Properties predicted by machine learning for known or invented materials (not calculations).

When amorphous Al$_{0.58}$Hf$_{0.42}$ON$_{0.47}$ is calculated with ML-DFT-r2SCAN (remark: a learned potential made the glass), the static dielectric constant is 15.

When rhombohedral NaO$_8$ in R-3m is calculated with ML-DFT-r2SCAN, the predicted E$_g$ is 0.0 eV.